Predictions of a model fitted to DFT for possibly hypothetical materials (not calculations)

Calculations on BaAuIn in Pnma with ML-DFT (r2SCAN) yield a plasma frequency of 2.72 eV. With ML-DFT (r2SCAN), we obtain for Ba₉Ca₃Sn₁₂Au₈ in C2/m a plasma frequency of 2.08 eV. Calculations on Ca₃Ag₈C in R3m with ML-DFT (r2SCAN) yield a plasma frequency of 3.40 eV. With ML-DFT (r2SCAN), we obtain for La₃VSn₃ in Imm2 a plasma frequency of 1.30 eV. With ML-r2SCAN+rVV10, we obtain for Sr₂Rh₃AgBi₄ in P4̄m2 a plasma frequency of 3.87 eV. Calculations on Ga₂Os in P6̄2m with ML-r2SCAN+rVV10 yield a plasma frequency of 3.41 eV. With ML-DFT (r2SCAN), we obtain for Ni₄Ir₃Zn in I4/mmm a plasma frequency of 4.08 eV. Calculations on Ca₂P₃ in Pnna with ML-DFT (r2SCAN) yield a plasma frequency of 2.53 eV. With ML-DFT (r2SCAN), we obtain for Y₂RuPtC in P4/mmm a plasma frequency of 5.08 eV. With ML-DFT (r2SCAN), we obtain for MgZr₆Ti₃In₂ in C2/m a plasma frequency of 1.86 eV. With ML-DFT (r2SCAN), we obtain for Y₂MnPd₃ in R3̄m a plasma frequency of 3.15 eV. With ML-DFT (r2SCAN), we obtain for La₃Ti₂Zn₃ in F4̄3m a plasma frequency of 1.79 eV. Calculations on LaYNb₄ in F4̄3m with ML-DFT (r2SCAN) yield a plasma frequency of 3.95 eV. Calculations on Li₂La₂TiNbP₄N₂ in Cmm2 with ML-DFT (r2SCAN) yield a plasma frequency of 2.27 eV. With ML-r2SCAN+rVV10, we obtain for Tl3InTe2Se2 in R3m a plasma frequency of 1.31 eV. Calculations on Sc₃Pd₁₂Zn in P4/mmm with ML-DFT (r2SCAN) yield a plasma frequency of 3.93 eV.